# Machine-learning estimates for possibly hypothetical materials (not calculations)

With ML-r²SCAN, we obtain for a CaMgRu2O6(001) slab [C2/c, no. 15] (from the bulk band edges) a VBM depth below vacuum of 4.7 eV.

With ML-r²SCAN, we obtain for the (30-1) surface of CaTi2F10 [C2] (from the bulk band edges) a VBM depth below vacuum of 10.5 eV.